| compound | space group | case | method | result |
|---|---|---|---|---|
| KCu3Ag3Bi3Se8 | I-42d, tetragonal | temp. 300 K | ML-r2SCAN meta-GGA | lattice contribution to thermal conductivity in the isotopically pure limit 0.36 W/(m·K) |
| Sr3Ca10Se7S6 | Pm | at 300 K | ML-r2SCAN+rVV10 | lattice contribution to thermal conductivity in the isotopically pure limit 5.4 W/(m·K) |
| Sr6GePdPb2S10 | Cc | at 300 K | ML-r2SCAN+rVV10 | lattice contribution to thermal conductivity in the isotopically pure limit 0.72 W/(m·K) |
| La4NSe3Cl3 | P6_3mc, hexagonal | temp. 300 K | ML-r2SCAN meta-GGA | lattice contribution to thermal conductivity in the isotopically pure limit 0.74 W/(m·K) |
| Al2TlCd2CuTe6 | Cmmm, orthorhombic | temp. 300 K | ML-r2SCAN meta-GGA | lattice contribution to thermal conductivity in the isotopically pure limit 0.41 W/(m·K) |
| MgSi2P2Br2 | R-3m | temperature: 300 | ML-r2SCAN+rVV10 | lattice contribution to the thermal conductivity at room temperature (directional average, single isotope per element, r2SCAN + BTE) 24.6 W/(m·K) |
| Ba2CeZrP4 | Imma, orthorhombic | temperature: 300 | ML-r2SCAN+rVV10 | lattice contribution to the thermal conductivity at room temperature (directional average, single isotope per element, r2SCAN + BTE) 4.9 W/(m·K) |
| AgBeInSe3 | Cm, monoclinic | - | ML-r2SCAN meta-GGA | lattice contribution to the thermal conductivity at room temperature (directional average, single isotope per element, r2SCAN + BTE) 2.08 W/(m·K) |
| TiF4 | Fdd2, orthorhombic | temp. 300 K | ML-r2SCAN meta-GGA | lattice contribution to thermal conductivity in the isotopically pure limit 1.41 W/(m·K) |
| Y3MnAlS7 | P6_3, hexagonal | temp. 300 K | ML-r2SCAN meta-GGA | lattice contribution to thermal conductivity in the isotopically pure limit 1.81 W/(m·K) |
| SiGe2O4 | P42/mbc | at 300 K | ML-r2SCAN meta-GGA | lattice contribution to thermal conductivity in the isotopically pure limit 11.1 W/(m·K) |
| CaAl2Se4 | I422 | at 300 K | ML-r2SCAN meta-GGA | lattice contribution to thermal conductivity in the isotopically pure limit 1.95 W/(m·K) |